| Formula | Space group | Method | Result |
|---|---|---|---|
| Li3 S6 Ti1 V2 | #2 | ML-r2SCAN+U | effective mass of holes 2.25 m0 |
| Cs₃Bi₂Cl₉ (cesium nonachlorodibismuthate) | #164 | ML-r2SCAN+rVV10 | effective mass of holes 1.17 m0 |
| KSnCl₃ (potassium tin trichloride) | #148 | ML-r2SCAN+rVV10 | effective mass of holes 3.24 m0 |
| Al4 Eu2 H25 Nd3 | #63 | ML-DFT (r2SCAN) | effective mass of holes 10.9 m0 |
| La2 Mn1 O6 Ta1 | #11 | ML-r2SCAN+U | effective mass of holes 3.9 m0 |
| Sc1 Se3 Sn1 Tl1 | #62 | ML-r2SCAN+rVV10 | effective mass of holes 0.52 m0 |
| Ca5 Co3 O16 Si4 | #2 | ML-r2SCAN+U | effective mass of holes 16.0 m0 |
| Sr8At3Br12Cl | P1 | ML-r2SCAN+rVV10 | effective mass of holes 2.90 m0 |
| C₆H₁₀N₁₈O₂ | #2 | ML-DFT (r2SCAN) | effective mass of holes 8.9 m0 |
| Ga2Te3P3S2 | P-1 | ML-r2SCAN+rVV10 | effective mass of holes 0.90 m0 |
| C₆H₈Cl₂F₃N₃ | #63 | ML-r2SCAN+rVV10 | effective mass of holes 4.5 m0 |
| Ag1 Ga2 O6 Ta1 | #15 | ML-DFT (r2SCAN) | effective mass of holes 7.0 m0 |
| ordered Zr₀.₅Ti₀.₅WO₅ | #2 | ML-r2SCAN+rVV10 | effective mass of holes 3.9 m0 |
| Cl3 O1 Ta1 | #176 | ML-r2SCAN+rVV10 | effective mass of holes 4.3 m0 |
| H1 I6 Tl4 | #31 | ML-r2SCAN+rVV10 | effective mass of holes 1.32 m0 |
| C₅H₇AgO₂ | #14 | ML-r2SCAN+rVV10 | effective mass of holes 3.8 m0 |
| Cr1 Rb2 Se3 | #15 | ML-r2SCAN+rVV10 | effective mass of holes 1.99 m0 |
| RaBr2 | Fm-3m | ML-r2SCAN, averaged at 300 K, over all directions | mean hole effective mass m_h* 1.67 m0 |
| Cr1 Mg4 N4 Se1 | #82 | ML-r2SCAN+rVV10 | effective mass of holes 2.66 m0 |
| Ca1 Cl3 Na1 | #11 | ML-r2SCAN+rVV10 | effective mass of holes 3.19 m0 |
| Sn₃(PO₄)₂ (tin(II) orthophosphate) | #15 | ML-DFT (r2SCAN) | effective mass of holes 2.11 m0 |
| F6 Hg1 Sr1 | #166 | ML-DFT (r2SCAN) | effective mass of holes 3.5 m0 |
| Mn1 O8 Pd3 | #166 | ML-DFT (r2SCAN) | effective mass of holes 5.6 m0 |
| Cs3 S3 Y1 | #11 | ML-r2SCAN+rVV10 | effective mass of holes 2.70 m0 |